BaLa₃Sc₂Zn₁₂ (space group #216) was studied in ML-DFT (r2SCAN), where its absorption of a small sphere in water (400 to 700 nm) equals 18.3 μm²/μm³.
Ti₂NiPd (space group #59) was studied in ML-DFT (r2SCAN), where its absorption of a small sphere in water (400 to 700 nm) equals 11.8 μm²/μm³.
Within ML-DFT (r2SCAN), YIrVO (space group #129) is found to have an absorption of a small sphere in water (400 to 700 nm) of 14.9 μm²/μm³.
Within ML-DFT (r2SCAN), Mg₆GaSn (space group #123) is found to have an absorption of a small sphere in water (400 to 700 nm) of 7.69 μm²/μm³.